Estimated by a model fitted to DFT

formula & space group & system & method & result \\
\hline
hexagonal GaN & - & beryllium on the gallium site next to a Te_N substitution & surrogate HSE06 & binding energy at E_F = the valence band's top 2.19 eV \\
baddeleyite-type HfO2 & - & Te on O's site next to interstitial F & estimated HSE06 & binding energy for Te_O(-2) + F_i(-1) → Te_O–F_i(-3) 0.6 eV \\
β-Ga2O3 & C2/m & Mo occupying one Ga site and the Be-on-Ga substitution side by side & ML-predicted HSE06 & binding energy (positive if they attract) (Be_Ga(-1) + Mo_Ga(+1) → Be_Ga–Mo_Ga(0)) 0.55 eV \\
baddeleyite (ZrO2) & - & potassium in place of one zirconium atom paired with a fluorine interstitial & estimated HSE06 & binding energy for all-neutral constituents 1.84 eV \\
anatase TiO2 & - & 1NN complex of Y occupying one Ti site with interstitial Cu & ML-predicted HSE06 & fixed-charge binding energy for Y_Ti(0) + Cu_i(+2) → Y_Ti–Cu_i(+2) 0.16 eV \\
α-quartz SiO2 & P3221 & P on O's site next to Zr on Si's site & ML-estimated HSE06 & binding energy of the neutral pair 0.33 eV \\
wurtzite AlN & - & complex of the Li_i defect and B at a site normally held by Al at nearest-neighbour separation & estimated HSE06 & binding energy of the complex formed via B_Al(0) + Li_i(-1) → B_Al–Li_i(-1) 1.14 eV \\
rutile GeO2 & P42/mnm & Ge vacancy in the first coordination shell of the Be_Ge substitutional defect & surrogate HSE06 & fixed-charge binding energy for Be_Ge(-2) + v_Ge(-2) → Be_Ge–v_Ge(-4) -0.23 eV \\